Machine-learning estimates, not calculations

With estimated HSE, we obtain for an O-on-N substitution next to an O interstitial in wurtzite GaN (remark: shallow levels aren't counted) a (+/-) thermodynamic transition level above the valence band edge of 1.71 eV.